Estimated by a model fitted to DFT

[ML-estimated r2SCAN+rVV10] MoP(10-11) (P-6m2)/TlI(010) (Cmcm) interface (remark: this method failed a lab check: work of separation): work of separation = 0.88 J/m²
[ML-estimated r2SCAN+rVV10] Co(10-11) (P6_3/mmc)/K3Bi(0001) (P6_3/mmc) interface (remark: this method failed a lab check: work of separation): work of separation = 0.95 J/m²